Estimates from a network trained on simulations for known or invented materials

## ZnVO3F in P21/m
ML-r2SCAN results
remark: without LO-TO splitting
highest-frequency Γ mode without LO–TO splitting: 954 1/cm

## monoclinic CdOSe3SiTl2 in No. 8
ML-r2SCAN+rVV10 results
remark: without LO-TO splitting
highest-frequency Γ mode without LO–TO splitting: 814 1/cm

## trigonal AgLaSe3Sn in No. 158
ML-r2SCAN+rVV10 results
remark: without LO-TO splitting
highest-frequency Γ mode without LO–TO splitting: 178 1/cm

## trigonal As2CdO6 in No. 162
ML-r2SCAN results
remark: without LO-TO splitting
highest-frequency Γ mode without LO–TO splitting: 753 1/cm

## NbP2O7 in Pca21
ML-r2SCAN results
remark: without LO-TO splitting
highest-frequency Γ mode without LO–TO splitting: 1259 1/cm

## monoclinic Ga4O5Se5SnTi in No. 8
ML-r2SCAN results
remark: without LO-TO splitting
highest-frequency Γ mode without LO–TO splitting: 748 1/cm

## monoclinic F24Hg6Na2Tl in No. 10
ML-r2SCAN+rVV10 results
remark: without LO-TO splitting
highest-frequency Γ mode without LO–TO splitting: 559 1/cm

## orthorhombic Co2FeO4 in No. 74
ML-r2SCAN+U results
remark: without LO-TO splitting
highest-frequency Γ mode without LO–TO splitting: 666 1/cm

## tetragonal BaCo2Ge2 in No. 139
ML-r2SCAN results
remark: without LO-TO splitting
highest-frequency Γ mode without LO–TO splitting: 272 1/cm

## BeB12H10 in C2/c
ML-r2SCAN results
remark: without LO-TO splitting
highest-frequency Γ mode without LO–TO splitting: 2858 1/cm

## cubic GeMn in No. 198
ML-r2SCAN results
remark: without LO-TO splitting
highest-frequency Γ mode without LO–TO splitting: 274 1/cm

## trigonal Ca3Cu2Mg2P4 in No. 164
ML-r2SCAN results
remark: without LO-TO splitting
highest-frequency Γ mode without LO–TO splitting: 360 1/cm